Machine-learning estimates for known or invented materials (not calculations)

ML-r2SCAN with spin–orbit coupling gives Ag2MgGeSe4 (I-42m) an electronic band gap at the r2SCAN+SOC level of 0.59 eV.

ML-r2SCAN with spin–orbit coupling gives Ba2InO3F (I4mm) an electronic band gap at the r2SCAN+SOC level of 2.79 eV.

ML-r2SCAN with spin–orbit coupling gives BaNb(BF4)F6 (Pnma) an electronic band gap at the r2SCAN+SOC level of 5.70 eV.

ML-r2SCAN with spin–orbit coupling gives InNbF6 (R-3m) an electronic band gap at the r2SCAN+SOC level of 3.42 eV.